Estimates for ideal, clean interfaces

compound	functional	remark	work of separation [J/m²]
Fm-3m Pd(111) on P3121 GeO2(10-10)	estimated r2SCAN+rVV10	this method failed a lab check: work of separation	2.5